Rough figures, taken from calculations and perturbed at random

When Ge on Zr's site next to Sc on Zr's site in monoclinic ZrO2 (space group P21/c) is calculated with approximate HSE06, the pair binding energy for E_F at midgap (energy cost of separating the pair) is 0.1 eV.